Machine-learning estimates, not calculations

monoclinic ZrO2 in P21/c, Ge on Zr's site next to interstitial Ni | ML-estimated HSE06 | pairing energy (> 0 is attractive) for Ge_{Zr}²⁻ + Ni_{i}⁰ -> (Ge_{Zr}-Ni_{i})²⁻: 0.76 eV
bixbyite indium(III) oxide in No. 206, Be_{In}–Mn_{i} pair | estimated HSE06 | pairing energy (> 0 is attractive) for Be_{In}⁻ + Mn_{i}⁺ -> (Be_{In}-Mn_{i})⁰: 1.49 eV
alpha-aluminum oxide, Nb_{Al}–Si_{O} pair | ML-predicted HSE06 | pairing energy (> 0 is attractive) for neutral defects: 3.57 eV
alpha-quartz silicon dioxide, C_{Si}–Lu_{Si} pair | ML-HSE06 | pairing energy (> 0 is attractive) for C_{Si}⁰ + Lu_{Si}⁻ -> (C_{Si}-Lu_{Si})⁻: 1.01 eV
zinc-blende indium(III) phosphide in No. 216, Sr_{In}–V_{In} pair | ML-estimated HSE06 | pairing energy (> 0 is attractive) for Sr_{In}⁻ + V_{In}⁰ + h⁺ -> (Sr_{In}-V_{In})⁰: 1.38 eV
monoclinic ordered Hf0.5Zr0.5O2 in No. 7, La_{Zr}–C_{i} pair, compositionally ordered alloy | estimated HSE06 | pairing energy (> 0 is attractive) for La_{Zr}⁻ + C_{i}⁰ -> (La_{Zr}-C_{i})⁻: 0.48 eV
alpha-SnO in P4/nmm, Be on Sn's site next to interstitial H | ML-predicted HSE06 | pairing energy (> 0 is attractive) for Fermi level in the middle of the gap: 0.75 eV
cubic yttria in No. 206, Te_{O}–N_{i} pair | surrogate HSE06 | pairing energy (> 0 is attractive) for Te_{O}⁰ + N_{i}⁺ -> (Te_{O}-N_{i})⁺: 1.02 eV